| crystal | functional | remark | per-atom formation energy [eV per atom] |
|---|---|---|---|
| a-Ge–Sb–Te–Se (37 at.% Ge, 32 at.% Sb, 13 at.% Te and 18 at.% Se) | ML-r2SCAN+rVV10 | a learned potential made the glass | 0.04 |